Surrogate-model predictions

compound, method, remark, work of separation [J/m²]
Zr2Ni(110)/NiSb2(101) interface, ML-estimated r²SCAN+rVV10, -, 2.95
YRh2(110)/LaPt2(100) interface, ML-estimated r²SCAN+rVV10, -, 3.24
VRh3(100)/BiOI(001) interface, ML-estimated r²SCAN+rVV10, this method failed a lab check: work of separation, 0.97
MoP2(010)/Ac(111) interface, ML-estimated r²SCAN+rVV10, -, 2.52
PdGe(101)/CuSe2(101) interface, ML-estimated r²SCAN+rVV10, -, 1.25
ScPt3(111)/Sr3P2O8(0001) interface, ML-estimated r²SCAN+rVV10, this method failed a lab check: work of separation, 1.23
MgF2(100)/RbLaSe2(10-14) interface, ML-estimated r²SCAN+rVV10, -, 0.6
NbB(010)/Pb(001) interface, ML-estimated r²SCAN+rVV10, "this method has passed no lab check, and failed one on pairs that react", 2.16
PdCu3(111)/CaCd2As2(0001) interface, ML-estimated r²SCAN+rVV10, this method failed a lab check: work of separation, 1.57
Tl(0001) on KCl(001) (rock salt structure), ML-estimated r²SCAN+rVV10, this method failed a lab check: a work of adhesion's change between two substrates, 0.26
V3B2(201)/CaGeN2(001) interface, ML-estimated r²SCAN+rVV10, this method failed a lab check: work of separation, 3.15
RuO2(100)/AgGaTe2(101) interface, ML-estimated r²SCAN+rVV10, this method failed a lab check: work of separation, 0.95
Fm-3m Co(110) on Fdd2 PdF4(010), ML-estimated r²SCAN+rVV10, this method failed a lab check: work of separation, 3.81
TaAs(101)/NaYS2(0001) interface, ML-estimated r²SCAN+rVV10, this method failed a lab check: work of separation, 0.45
Fd-3m Bi2Ir2O7(100) on I-4 ZnGa2S4(100), ML-estimated r²SCAN+rVV10, this method failed a lab check: work of separation, 0.62
Nb2GaC(10-10)/ZrN(100) interface, ML-estimated r²SCAN+rVV10, -, 2.74
Im-3m Nb(111) on P-3m1 PtTe2(0001), ML-estimated r²SCAN+rVV10, -, 2.36
Ima2 Ba2In2O5(100) on I4/mmm Ba2SnO4(001), ML-estimated r²SCAN+rVV10, -, 1.16
Nb(100)/AgSbF6(100) interface, ML-estimated r²SCAN+rVV10, this method failed a lab check: work of separation, 4.69
PtCoO2(0001)/Zr3O(0001) interface, ML-estimated r²SCAN+rVV10, -, 6.95
PdHg(101)/Ca2Si(100) interface, ML-estimated r²SCAN+rVV10, this method failed a lab check: work of separation, 1.44
Tb(0001)/Co2MnGa(111) interface, ML-estimated r²SCAN+rVV10, -, 4.25
Ba(110) on SrF2(111) (fluorite structure), ML-estimated r²SCAN+rVV10, this method failed a lab check: a work of adhesion's change between two substrates, 0.37
Fm-3m CoSi2(111) on Fm-3m Li2O(111), ML-estimated r²SCAN+rVV10, this method failed a lab check: work of separation, 0.56
Zr3Al3C5(0001)/trigonal GeO2(10-10) interface, ML-estimated r²SCAN+rVV10, this method failed a lab check: work of separation, 3.71
Cu2ZnGeTe4(001)/MgGeP2(001) interface, ML-estimated r²SCAN+rVV10, -, 1.12
ScGe(111)/TiC(100) interface, ML-estimated r²SCAN+rVV10, -, 1.79
Fe3O4(100)/Ba2Nb5O9(001) interface, ML-estimated r²SCAN+rVV10, -, 2.04
TiSi(110)/Gd3NbO7(010) interface, ML-estimated r²SCAN+rVV10, this method failed a lab check: work of separation, 1.06
Cmcm SrSn(010) on I-42d ZnGeAs2(110), ML-estimated r²SCAN+rVV10, this method failed a lab check: work of separation, 1.04
NdSe(100)/orthorhombic SrZrO3(101) interface, ML-estimated r²SCAN+rVV10, this method failed a lab check: work of separation, 1.55
P63/mmc Ti(0001) on P6/mmm ThNi2(0001), ML-estimated r²SCAN+rVV10, -, 4.76